Estimates, from a fitted model

# ML-estimated elastic constant C12 [gigapascals]; ML-estimated Debye temperature Θ_D [K]
Ho0.06Pr0.94: 22 153
Rb2YbI5: 5.9 105
SrLaRuO4: 110 390
NbGe0.06W0.94: 170 332
hexagonal SrGe9Co2 (P6/mmm): 54 326
Sr7Co2Br2F18: 41 331
Ca2.99Mg0.01Fe1.99Al0.01Si3O12: 90 726
cubic Ta0.08Al0.704In0.176Ni3.04 (Pm-3m): 150 437
LuB: 55 361
NiSn2: 65 243
CCe: 51 286
SiW3: 170 435
Zn0.74Co0.18Mg0.08Sc2O4: 140 605
Fe0.87Mn0.13: 110 441
MnP2: 49 709
AlMnTa2: 100 365
In0.8Co6.32W0.704Mo0.176: 140 375
Ge0.3O0.7: 79 563
Ti0.85Zr0.15C0.91: 110 860
Cd2Ge: 38 231
CrNiRu: 170 485
Tb2Zr2O7: 110 521
Ca15TiSi11: 27 385
MgNiO2: 110 735
CrCoBr: 39 231
TaF2: 80 284
Rb10Mn2Te7S9: 13 149
La4Br3NO3: 52 239
CaZn(CO3)2: 90 513
Zn0.74Fe0.18Co0.08B0.05Al1.95O4: 160 744
Eu0.92Gd0.08O0.96: 46 339
Ag0.99Au0.01: 90 224